# Neural-network predictions for materials that may not exist (not simulated directly)

We ran ML-r2SCAN meta-GGA on SrTa2O3(AsO4)2 (space group R-3m) and found that its electron effective mass is 0.7 m₀.
When K2S3 (space group F23) is calculated with ML-r2SCAN+rVV10, the electron effective mass is 0.9 m₀.
We ran ML-r2SCAN+rVV10 on Sr5H4O2N4 (space group P-1) and found that its electron effective mass is 0.9 m₀.
When Ba9CaO19 (space group C2/c) is calculated with ML-r2SCAN meta-GGA, the electron effective mass is 0.9 m₀.
We ran ML-HSE06 with spin-orbit coupling where it matters, over all directions on AgZn2InO4 (space group I-42m) and found that its electron effective mass is 0.19 m₀.
When K3Nb2O10 (space group P21/c) is calculated with ML-r2SCAN meta-GGA, the electron effective mass is 22 m₀.
When hilgardite-type Ca2B5O9Br is calculated with ML-r2SCAN, without spin-orbit coupling, over all directions, the electron effective mass is 0.6 m₀.
We ran ML-r2SCAN+rVV10 on Ga5H9 (space group I4mm) and found that its electron effective mass is 0.6 m₀.
We ran ML-r2SCAN+rVV10 on TlRhI4 (space group C2/m) and found that its electron effective mass is 0.7 m₀.
We ran ML-r2SCAN+rVV10 on SnP2H4N2F8 (space group Cm) and found that its electron effective mass is 1.7 m₀.
We ran ML-r2SCAN+rVV10 on MgCd5P2Cl6 (space group P-3m1) and found that its electron effective mass is 0.3 m₀.
When Rb2Se5 (space group C2/m) is calculated with ML-r2SCAN+rVV10, the electron effective mass is 0.4 m₀.
We ran ML-r2SCAN meta-GGA on CaCu2F6 (space group P21/m) and found that its electron effective mass is 22 m₀.
When P4O6Se4 (space group Ama2) is calculated with ML-r2SCAN+rVV10, the electron effective mass is 0.8 m₀.
We ran ML-r2SCAN meta-GGA on Ge15TeO32 (space group C2) and found that its electron effective mass is 0.6 m₀.
We ran ML-r2SCAN+rVV10 on Cd3In2Si2GeB4N12 (space group I-4) and found that its electron effective mass is 0.3 m₀.
When WMo3Se2S6 (space group P-6m2) is calculated with ML-r2SCAN+rVV10, the electron effective mass is 0.6 m₀.
We ran ML-r2SCAN meta-GGA on SiO(SO3) (space group P3m1) and found that its electron effective mass is 1.1 m₀.
We ran ML-HSE06 with spin-orbit coupling where it matters, over all directions on Mg2SbN3 (space group Cmc21) and found that its electron effective mass is 0.27 m₀.
We ran ML-r2SCAN+rVV10 on CaN2Cl2 (space group C2/m) and found that its electron effective mass is 1.9 m₀.
We ran ML-r2SCAN+rVV10 on Hg2ZnSeS2 (space group Cmc21) and found that its electron effective mass is 0.08 m₀.
We ran ML-r2SCAN+U on Sr2RhVO6 (space group Cm) and found that its electron effective mass is 1.3 m₀.
When RhSbTe (space group P213) is calculated with ML-r2SCAN meta-GGA, the electron effective mass is 1.4 m₀.
When Sr4Te12MoW3O48 (space group P-1) is calculated with ML-r2SCAN meta-GGA, the electron effective mass is 1.6 m₀.
We ran ML-r2SCAN meta-GGA on Rb3AgPbO4 (space group P21/c) and found that its electron effective mass is 0.7 m₀.
When Tl2TeBr2Cl4 (space group R3m) is calculated with ML-r2SCAN+rVV10, the electron effective mass is 0.7 m₀.
When CaFe2Si9 (space group C2/c) is calculated with ML-r2SCAN meta-GGA, the electron effective mass is 1.3 m₀.
We ran ML-r2SCAN+rVV10 on BaLa2CdAg2S4O2 (space group Pm) and found that its electron effective mass is 0.4 m₀.
When Ca2SnO(PO4)2 (space group Imma) is calculated with ML-r2SCAN meta-GGA, the electron effective mass is 0.6 m₀.
We ran ML-r2SCAN+rVV10 on RbNaMg2Sb2 (space group P4mm) and found that its electron effective mass is 0.26 m₀.
When Cr2S2IBr (space group Pmm2) is calculated with ML-r2SCAN+rVV10, the electron effective mass is 0.7 m₀.
When LaAl2WN5 (space group P212121) is calculated with ML-r2SCAN meta-GGA, the electron effective mass is 2.2 m₀.